These notes report only estimates from a machine-learned model of what the named methods would give, not calculations or measurements. Some random noise has been added.

ML-predicted r2SCAN | Na at an interstitial site at an interface site in the amorphous Sc0.8Y0.2O1.5/Si(001) stack (remark: an idealized interface; a learned potential made the glass) | dopant segregation energy (positive if the dopant prefers the semiconductor interior to every interface site) | about -3.2 eV
System: C substituting for Ge at the buried interface of ErGa3-covered Ge(001) (remark: an idealized interface); functional: ML-predicted r2SCAN; solute segregation energy (energy with the dopant at its preferred interface site less that with it in the semiconductor): about -1.54 eV.
The ML-predicted r2SCAN value of the energy of segregation (dopant at the optimal interface site minus dopant in the semiconductor) for one C atom in place of a host Si atom at the buried interface of amorphous Mg0.8Al0.2O1.1-covered Si(001) (remark: an idealized interface; a learned potential made the glass) is -1.14 eV.
Within ML-predicted r2SCAN, the energy of segregation (dopant at the optimal interface site minus dopant in the semiconductor) for one Li atom in an interstitial position where amorphous Lu0.8Ti0.2O1.6 meets Si(001) (remark: an idealized interface; a learned potential made the glass) comes to -1.5 eV.
With ML-predicted r2SCAN, the segregation energy (final minus initial energy as the dopant leaves the semiconductor interior for the best interface site) for Nb3Pt (relaxed from COD 1538015) on Si(110) with the Ru_i defect at the interface (remark: an idealized interface) is -2.50 eV.
At the ML-predicted r2SCAN level, the dopant segregation energy for an extra vanadium atom between lattice sites at the Si(111) face beneath a layer of Sn (remark: an idealized interface) is -1.2 eV.
At the ML-predicted r2SCAN level, the bulk-to-interface segregation energy for a single C interstitial where C49-TiSi2 meets Ge(111) (remark: an idealized interface) is -3.6 eV.
For an interface between Ta5Si3 and SiGe(001) containing an extra Na atom between lattice sites (remark: an idealized interface), the ML-predicted r2SCAN segregation energy (minimum dopant energy over interface sites minus its energy within the semiconductor) is -2.03 eV.
We report the ML-predicted r2SCAN segregation energy (final minus initial energy as the dopant leaves the semiconductor interior for the best interface site) for Be on a host lattice site at the interface of Ge(001) with an overlayer of Ni3Ge (Cu3Au type) (remark: an idealized interface) as -1.3 eV.
Our ML-predicted r2SCAN estimate of the segregation energy (dopant energy at the best interface site minus that inside the semiconductor) for the W_i defect located at the Ge(001)/NiAs2 boundary (remark: an idealized interface) is -3.18 eV.
The ML-predicted r2SCAN functional places the interfacial dopant segregation energy for the Cr_i defect at the interface of SiGe(001) with an overlayer of Rh (fcc) (remark: an idealized interface) at about -2.2 eV.
The segregation energy (final minus initial energy as the dopant leaves the semiconductor interior for the best interface site) for Fe at an interstitial site at the W5Si3/Si(111) interface (remark: an idealized interface), according to ML-predicted r2SCAN, is -2.1 eV.
Next is the F interstitial placed at the Ru-on-Si(111) interface (remark: an idealized interface), where ML-predicted r2SCAN puts the segregation energy (minimum dopant energy over interface sites minus its energy within the semiconductor) at -1.19 eV.
The bulk-to-interface segregation energy for substitutional B placed at the ScRh3-on-Si(110) interface (remark: an idealized interface), according to ML-predicted r2SCAN, is -0.4 eV.
Modelling Sn substituting for Si at the interface of Si(001) with an overlayer of amorphous CaO (remark: an idealized interface; a learned potential made the glass) with ML-predicted r2SCAN, one finds that the segregation energy per dopant atom is about -0.3 eV.
System: a substitutional Ga atom in the interfacial region of Hf5Si3/Ge(111) (remark: an idealized interface); functional: ML-predicted r2SCAN; bulk-to-interface transfer energy (dopant energy at the best interface site minus that in the semiconductor): -0.6 eV.
Evaluating the interfacial segregation energy for an interstitial Zn atom where Ni3Si meets Ge(001) (remark: an idealized interface) with ML-predicted r2SCAN gives about -2.37 eV.
